Surrogate-model predictions

formula; case; theory; migration barrier [eV]
Ge; hafnium hopping between interstitial positions, 2+ charge state; estimated r²SCAN; 1.47
ZnSe; beryllium hopping between interstitial positions, 2+ charge state; surrogate r²SCAN; 0.61